These calculated values have been blurred a little, so none is exact

approximate HSE06 run on C (Fd-3m), vacancy of C next to a vacancy of C finished: (+1/0) thermodynamic transition level below the conduction band edge = 4.09 eV